Estimated by a model fitted to DFT

1. hafnium(IV) oxide (HfO2) (Pca2_1, orthorhombic), arsenic-on-oxygen substitution next to a tungsten-on-hafnium substitution: estimated HSE06 complex binding energy (positive = bound) for (As_O-W_Hf) (q = +7) from As_O (q = +5) + W_Hf (q = +2) -1.01 eV